Surrogate-model predictions

estimated r2SCAN+rVV10 gives the Pt$_3$Sn(111)–TaSi$_2$(0001) (C40 structure) interface (remark: this method has passed no lab check, and failed one on pairs that react) a work of separation of 3.86 J/m². estimated r2SCAN+rVV10 gives Pm-3m LuMg(110) on I4/mmm ZrAl3(001) a work of separation of 2.61 J/m². estimated r2SCAN+rVV10 gives orthorhombic Ni$_3$B(001)/body-centered tetragonal In(110) a work of separation of 2.85 J/m². estimated r2SCAN+rVV10 predicts that α-V$_2$C(111)/orthorhombic Fe$_3$Al$_2$Si$_4$(021) has a work of separation of 3.98 J/m².